Estimates, from a fitted model

For each compound: ML-estimated band gap [electron-volts]; ML-estimated volume per atom [Å³]; ML-estimated Young's modulus [GPa]; ML-estimated bulk modulus [GPa]
In1.99Ge0.01O3 = 3.33 12.8 175 180
Zn1.1Ga1.8Ge0.08Ti0.02O4 = 4.48 10.7 196 180
Ag1.5K0.5O = 1.75 19.2 30.8 39
Ge0.1Ca0.91Se0.9S0.09 = 2.94 25 80 53
V3P2O9 = 1.09 11.1 149 100
CsTb9Mg4S18 = 2.69 25 72 63
Cu0.5Si0.05Ge0.95Pb1.75S4 = 1.58 24 47.2 39
Mo2Mn3O9 (No. 167) = 2.73 13.6 82 80